Surrogate-model predictions

- GaSb, Ti_int in the 0 charge state, zinc-blende: ML-predicted HSE06 migration barrier 0.98 eV
- SiC [F-43m], Re migration by the interstitial mechanism, 3C, charge +2: surrogate r2SCAN hopping barrier for long-range diffusion 1.87 eV
- HfO2 [Pca21], interstitial Cd with charge +1, polar orthorhombic: estimated HSE06 hopping barrier for long-range diffusion 1.57 eV
- Sc2O3 [Ia-3], migration of interstitial Br, bixbyite, charge -1: ML-predicted HSE06 hopping barrier for long-range diffusion 1.58 eV